Machine-learning estimates, not calculations

| Crystal | Method | Remark | Interfacial work of separation [J/m^2] |
|---|---|---|---|
| Fm-3m Pt(100) on Fm-3m Pd(111) | ML-estimated r2SCAN+rVV10 | - | 3.86 |
| CdZnTe2(112) [zincblende (110)]/CaCN2(01-12) stack | ML-estimated r2SCAN+rVV10 | - | 0.36 |
| Fm-3m Co(111) on Cmcm Nb2B3(010) | ML-estimated r2SCAN+rVV10 | - | 4.4 |
| Ni3B(010)/ZrC(100) stack | ML-estimated r2SCAN+rVV10 | - | 3.64 |
| Sn(100)/BaO2(001) stack | ML-estimated r2SCAN+rVV10 | this method failed a lab check: work of separation | 0.47 |
| ZrGe(110)/BaWO4(001) stack | ML-estimated r2SCAN+rVV10 | this method failed a lab check: work of separation | 0.78 |
| Pm-3m TiRu(111) on C2/m Ga4GeO8(20-1) | ML-estimated r2SCAN+rVV10 | this method failed a lab check: work of separation | 1.69 |
| P4/mmm MnPt(110) on Cmcm HfSi2(010) | ML-estimated r2SCAN+rVV10 | - | 3.69 |
| Ce(001) on PdSi(111) (MnP structure) | ML-estimated r2SCAN+rVV10 | this method has passed no lab check, and failed one on pairs that react | 3.02 |
| CaTi2O4(010)/K2PtCl6(100) stack | ML-estimated r2SCAN+rVV10 | this method failed a lab check: work of separation | 1.16 |
| CoGe2(201)/Al(110) stack | ML-estimated r2SCAN+rVV10 | - | 2.37 |
| TaAs(001)/ScNbO4(110) stack | ML-estimated r2SCAN+rVV10 | this method failed a lab check: work of separation | 1.15 |